Estimated by a model fitted to DFT

Crystal  Symmetry  Case  Method  Remark  Result
rutile GeO2  P42/mnm  Fe on Ge's site next to Zn on Ge's site  ML-estimated DFT-HSE06  -  binding energy for neutral defects (positive means attraction) 1.11 eV
baddeleyite (ZrO₂)  -  Zr–Al complex (Zr_O–Al_Zr)  ML-estimated DFT-HSE06  shallow levels aren't counted  (5+/3+) level relative to the valence band maximum 2.25 eV